ML estimates

an ML model of a dielectric-dependent hybrid with spin–orbit coupling predicts that the KNbO$_3$/K$_{0.5}$Ag$_{0.5}$NbO$_3$ heterojunction, (001) orientation, at the in-plane lattice constant of KTaO$_3$ (remark: this method failed a lab check) has a band offset CBM(second layer) − CBM(first layer) of 0.05 eV.

an ML model of a dielectric-dependent hybrid with spin–orbit coupling predicts that the β-Al$_{0.25}$In$_{0.25}$Ga$_{1.5}$O$_3$/β-Al$_{0.5}$In$_{0.5}$GaO$_3$ heterojunction, (010) orientation, at the in-plane lattice constant of β-In$_{0.25}$Ga$_{1.75}$O$_3$ (remark: this method failed a lab check) has a band offset CBM(second layer) − CBM(first layer) of -0.05 eV.

an ML model of a dielectric-dependent hybrid with spin–orbit coupling predicts that YScO3/Sr0.5Pb0.5Zr0.5Hf0.5O3 on LaScO3(001) (remark: this method failed a lab check) has a band offset CBM(second layer) − CBM(first layer) of -1.55 eV.

an ML model of a dielectric-dependent hybrid with spin–orbit coupling gives K0.5Na0.5SbO3/KNbO3 on BaSnO3(001) (remark: this method failed a lab check) a band offset CBM(second layer) − CBM(first layer) of 1.32 eV.